Neural-network predictions for possibly hypothetical materials.

| crystal | symmetry | system | functional | result |
|---|---|---|---|---|
| GdHf₂Pt₃Sn | #10 | - | ML-r²SCAN | charge-current spin polarization Pj 2 % |
| H₅MgRb₃(100) surface | #140 | from the bulk band edges | ML-r²SCAN | electron affinity (EA) -0.08 eV |